a-Fe79Al14La7 (at.%) by ML-DFT-r2SCAN (remark: a learned potential made the glass) -> gravimetric density 6.76 g cm⁻³
NaH36C19N5O5 (#4) by ML-r2SCAN+rVV10 -> effective hole mass 11.7 m₀
non-crystalline As9Se8S83 (at.%) by ML-DFT-HSE06 (remark: a learned potential made the glass) -> estimated electronic gap not counting tail states 3.02 eV
Lu3NbO7 (#1), Vac_{O} by ML-r2SCAN with HSE06 band edges (remark: further charges may be stable) -> (0/-1) acceptor level above the valence band 3.87 eV